Estimated by a model fitted to DFT

With estimated HSE, we obtain for interstitial Cl next to interstitial Li in zinc-blende InP (F-43m) an E_bind (positive = bound) for (Cl_i–Li_i)⁺² from Cl_i⁺¹ + Li_i⁺¹ of -0.07 eV.
Calculations on a defect pair of substitutional P on the O site and substitutional Zr on the Mg site in magnesium oxide with ML-HSE yield an E_bind (positive = bound) for (P_O–Zr_Mg)⁺¹ from P_O⁻¹ + Zr_Mg⁺² of 1.74 eV.
With ML-estimated HSE, we obtain for a defect pair of substitutional Al on the Si site and substitutional Ca on the Si site in zirconium silicate (I41/amd) an E_bind (positive = bound) for neutral pair from neutral constituents of 0.94 eV.
With ML-predicted HSE, we obtain for a defect pair of substitutional Te on the O site and the F interstitial in theta-alumina an E_bind (positive = bound) for (Te_O–F_i)⁺² from Te_O⁺² + F_i⁰ of 2.35 eV.
Calculations on a defect pair of substitutional Y on the Mo site and a Mo vacancy in molybdenite (molybdenum disulfide) (P63/mmc) with ML-HSE yield an E_bind (positive = bound) for E_F = E_v + E_g/2 of 1.06 eV.
Calculations on a defect pair of substitutional In on the Cu site and substitutional Zn on the Cu site in cuprous oxide (Pn-3m) with estimated HSE yield an E_bind (positive = bound) for (In_Cu–Zn_Cu)⁺² from In_Cu⁺¹ + Zn_Cu⁺¹ of -0.37 eV.
With ML-HSE, we obtain for Al on W's site next to a vacancy of S in 2H-WS2 (P63/mmc) an E_bind (positive = bound) for (Al_W–V_S)⁻³ from Al_W⁻³ + V_S⁰ of 0.31 eV.
With ML-estimated HSE, we obtain for a defect pair of substitutional O on the Se site and substitutional Sb on the Zn site in zinc selenide an E_bind (positive = bound) for (O_Se–Sb_Zn)⁰ from O_Se⁰ + Sb_Zn⁰ of 0.51 eV.